Cd6Si2SnGe3P12 in P-42m, #111 was studied in ML-HSEsol (remark: without LO-TO splitting), where its top optical phonon equals 474 cm-1.
BaLa2Si3O10 in P2_1/m, #11 was studied in ML-DFT-r2SCAN (remark: without LO-TO splitting), where its top optical phonon equals 1057 cm-1.
Within ML-r²SCANh, Y2Sc4Si6O21 in C2, #5 (remark: without LO-TO splitting) is found to have a top optical phonon of 1099 cm-1.
Within ML-DFT-PBEsol, GdCuO2 in P6_3/mmc, #194 (remark: without LO-TO splitting) is found to have a top optical phonon of 708 cm-1.
La2HgO4 in Pnma, #62 was studied in ML-DFT-r2SCAN (remark: without LO-TO splitting), where its top optical phonon equals 648 cm-1.
Within ML-DFT-HSE06, HgInO2 in P-1, #2 (remark: without LO-TO splitting) is found to have a top optical phonon of 629 cm-1.
Ca3ScAl8Ni8 in Cmc2_1, #36 was studied in ML-DFT-r2SCAN (remark: without LO-TO splitting), where its top optical phonon equals 381 cm-1.
Within ML-DFT-r2SCAN, LiLuSe2O8 in P2/c (remark: without LO-TO splitting) is found to have a top optical phonon of 946 cm-1.
Hf2ZrIn3Co12 in F-43m, #216 was studied in ML-DFT-r2SCAN (remark: without LO-TO splitting), where its top optical phonon equals 312 cm-1.
NaPN2 in I-42d was studied in ML-DFT-r2SCAN (remark: without LO-TO splitting), where its top optical phonon equals 1118 cm-1.
AgFeSeO4 in Cc was studied in ML-DFT-r2SCAN (remark: without LO-TO splitting), where its top optical phonon equals 788 cm-1.
Bi2MgSe4 in C2/m, #12 was studied in ML-DFT-r2SCAN (remark: without LO-TO splitting), where its top optical phonon equals 239 cm-1.